According to ML-hybrid DFT (HSE06), MgPt2RhSi2Y3 (space group Amm2) has a predicted band gap Eg of 0.00 eV.

According to ML-hybrid DFT (HSE06), C10N8O2Rb14W (space group C2/m) has a predicted band gap Eg of 2.92 eV.